Surrogate-model predictions

When Pm-3m LaPd$_3$(111) on a Pm-3m NdZn(111) substrate is calculated with ML-predicted r2SCAN+rVV10, the work of separation is 2.51 J/m2.
When Cmce Ga(100) on a Pnma Pt$_3$Ge$_2$(101) substrate is calculated with ML-predicted r2SCAN+rVV10, the work of separation is 2.02 J/m2.